Estimates, from a fitted model

For each compound: ML-estimated ΔH_f [eV per atom]; ML-estimated volume per atom [Å³]; ML-estimated Debye temperature Θ_D [K]; ML-estimated thermal conductivity κ [W/(cm K)]; ML-estimated incompressibility [GPa]
CrCu4Se4 -0.35, 19.10, 241, 0.0114, 62
P2Te3 (P21/c) 0.05, 29.1, 160, 0.0190, 19.6
Cu85Al15 -0.12, 12.26, 350, 1.69, 131
Mn(ReO3)2 -1.8, 10.92, 469, 0.085, 206
Sc2Pd -0.69, 20.3, 284, 0.099, 94
TmFeS3 -1.4, 19.20, 294, 0.0175, 76
SBr4 -0.13, 32.7, 116, 0.0098, 8.6
RbSbCl6 -1.3, 29.5, 140, 0.0090, 9.6
Rb2LiTbBr6 -2.1, 32.9, 153, 0.0052, 16.9
Ru0.2Y0.8Si1.67 -0.73, 18.34, 447, 0.078, 102
Rb3ScBr6 (Fm-3m) -2.0, 37.4, 140, 0.0068, 14.1
RhGe2 -0.41, 15.90, 340, 0.152, 151
Cr2GeO8 (P-3m1) -1.6, 13.68, 375, 0.0499, 35.8
GdBiO3 -2.5, 15.58, 283, 0.0147, 86
ordered In0.25Al0.75 0.02, 19.04, 279, 1.39, 66
HfF2 (I4/mmm) -3.0, 12.89, 307, 0.064, 101
PbBr4 (Pa-3) -0.57, 35.8, 103, 0.00479, 12.4
Bi4Ga5 -0.06, 27.5, 172, 0.0391, 46.8
BiS0.67Te0.33I -0.35, 32.7, 131, 0.0057, 22.4
Mn5.52Cr0.48N5.4 -0.46, 9.77, 584, 0.156, 167
SiH4 0.03, 13.79, 221, 0.069, 3.52
GaGeF6 (R-3) -2.7, 12.57, 351, 0.0409, 22.4
NaO2Sm -3.0, 14.69, 408, 0.0415, 86
Dy3Fe6P2O17 -2.6, 11.67, 447, 0.0327, 145